Ag2 Mg3 Pd2 (space group C2/m, #12) / ML-DFT-r2SCAN / bulk modulus 90 GPa
ordered Co$_{3}$Sn$_{0.5}$Ge$_{0.5}$ (space group P4/mmm, #123) / ML-DFT-PBEsol / phonon-limited resistivity at 300 K 15 μΩ cm
Ir(111) on top of WO$_{3}$(010) / ML-r2SCAN+rVV10 with HSE06 band edges / electron barrier 0.1 eV
Si$_{0.15625}$Ge$_{0.71875}$Sn$_{0.125}$/Si$_{1-x}$Sn$_{x}$ (x = 0.0625) heterostructure (substrate: Ge(110)) / ML-HSE06+SOC (remark: this method failed a lab check) / hole barrier from the first layer into the second 0.6 eV
Fe7 Ga1 In4 (space group Cmmm, #65) / ML-DFT-r2SCAN / bulk modulus 113 GPa
Ni1 Pd1 Pt1 (space group P4/mmm, #123) / ML-DFT-r2SCAN / plasma frequency 6.8 eV
NaAlF$_{4}$(010)/SrF$_{2}$(110) heterostructure, lattice match 2 / ML-r2SCAN+rVV10 with HSE06 band edges / valence offset (film less substrate) -0.7 eV
C1 Cr4 Si10 Ti12 (space group Pc, #7) / ML-DFT-r2SCAN / plasma frequency 1.6 eV
Bi12 La1 Sc3 Se24(20$\bar{1}$) slab (space group P2$_{1}$, #4) / ML-DFT-r2SCAN / surface energy 0.3 J/m2
amorphous SiO2/HfO2 with an oxide layer of 75% W and 25% Dy / ML-DFT-r2SCAN (remark: a learned potential made the glass; this method failed a lab check; the HfO2 is largely crystalline) / threshold shift -0.20 V
Rh(111) on NaTaO3(010) (orthorhombic perovskite structure) / ML-r2SCAN+rVV10 with HSE06 band edges / electron barrier 0.7 eV
Cs6 Lu1 O6 Y1 (space group F$\bar{4}$3m, #216) / ML-r2SCAN and r2SCAN+rVV10 / static dielectric constant 10